Machine-learning estimates, not calculations

[estimated HSE06] polar orthorhombic HfO2, Ag_Hf-Ta_Hf pair: charge-conserving binding energy for Ag_Hf(-3) + Ta_Hf(-5) → Ag_Hf–Ta_Hf(-8) = -1.45 eV